Learned estimates of DFT results (not simulated directly):

Formula & Space group & Case & Method & Remark & Result \\
\hline
monoclinic yttrium tungsten nitride YWN$_3$ & C2/c, No. 15 & yttrium-site hafnium ($\mathrm{Hf_{Y}}$) & ML-r2SCAN with HSE06 band edges & further charges may be stable & (0/+) defect level above the top of the valence band 2.96 eV \\
Na5SiP3 & P-1 & (01-1) surface, from the bulk band edges & ML-r²SCAN & - & E$_{vac}$ − E$_{VBM}$ 2.93 eV \\
tetragonal intermetallic PtY$_4$Au$_5$ (001) surface & P4/mmm, No. 123 & - & ML-r²SCAN & - & r²SCAN adsorption energy of H -0.52 eV \\
orthorhombic lithium magnesium thallium fluoride LiMg$_2$TlF$_8$ & Cmmm, No. 65 & - & ML-r²SCAN & - & valence-band hole effective mass 4.7 m0 \\
ZnTe/AlAs$_{1-x}$Sb$_x$ (x = 0.6875) heterostructure on InP(110) & - & - & ML-HSE06+SOC & this method failed a lab check & barrier height for holes going from the first layer to the second layer -0.21 eV \\
a-SiYO$_x$ (Si:Y = 66:34) & - & - & ML-r2SCAN with HSE06's shift & a learned potential made the glass; this method failed a lab check & predicted optical band gap (Tauc) 6.52 eV \\
monoclinic intermetallic CrTi$_3$Au$_2$ & C2/m, No. 12 & - & ML-r²SCAN & - & plasma frequency ω$_p$ 2.45 eV \\
tetragonal Sr$_3$La$_9$Al$_2$SiGe$_4$ & P4/mmm, No. 123 & - & ML-r²SCAN & - & incompressibility 44.6 GPa \\